# Estimates from a network trained on simulations for known or invented materials (not simulated directly)

Task: estimate the ML-r2SCAN+rVV10 result for monoclinic Sc₂Si₂O₇(010) on rhombohedral YOF(0001) (remark: this method failed a lab check).
Answer: work of separation 0.9 J/m2

Task: estimate the ML-r2SCAN+U result for Cu₁₂Rb₁₄O₁₃ (Pm3̄m) (remark: without LO-TO splitting).
Answer: top zone-centre optical mode 757 cm-1

Task: estimate the ML-PBEsol+SOC result for Al₂TiTa₃Si₅ (Pm3̄m).
Answer: resistivity ρ at 300 K 27 micro-ohm cm

Q: What does ML-RPBE give for a Nb₂RhBa₂NaO₉(101̄0) slab (P3̄m1)?
A: The RPBE ΔE_ads(*H) is -0.6 eV.

Q: What does ML-DFT (r2SCAN) give for Hf₆CsO₁₁N (C2/c)?
A: The hole effective mass mh* is 9 mₑ.

Q: What does an ML model of a dielectric-dependent hybrid+SOC give for a β-Al₀.₇₅In₀.₂₅GaO₃/β-Al₁.₂₅In₀.₅Ga₀.₂₅O₃ heterostructure grown on β-Ga₂O₃(010) (remark: this method failed a lab check)?
A: The valence band step from β-Al₁.₂₅In₀.₅Ga₀.₂₅O₃ to β-Al₀.₇₅In₀.₂₅GaO₃ is 0.2 eV.

Q: What does ML-r2SCAN+rVV10 give for Mo(110) in contact with bixbyite-structured Sc₂O₃(110) (remark: this method failed a lab check)?
A: The work of separation is 1.6 J/m2.

Q: What does ML-DFT (r2SCAN) give for SnTiSc₂N (P2₁)?
A: The incompressibility is 116 GPa.